Values estimated by a neural network for possibly hypothetical materials.

According to ML-r²SCAN+U+rVV10 and HSE06, CuMn(CO₃)₂ in P1̄ has a static dielectric constant of 8.6. According to ML-DFT-r2SCAN, ZnCdSi2As4 in I-4 has a static dielectric constant of 13.2.